Surrogate-model predictions

At the surrogate r²SCAN+rVV10 level, the Ir2P (111)/Mo2N (101) interface shows a work of separation of 4.97 J/m².
According to surrogate r²SCAN+rVV10, the PrMg2 (111)/Ru (0001) interface has a work of separation of 3.57 J/m².
At the surrogate r²SCAN+rVV10 level, P63/mmc Re(0001) on P63/mmc Sr(0001) shows a work of separation of 2.27 J/m².
According to surrogate r²SCAN+rVV10, the SrRuO3 (100)/LaNbO4 (010) interface (remark: this method failed a lab check: work of separation) has a work of separation of 1.35 J/m².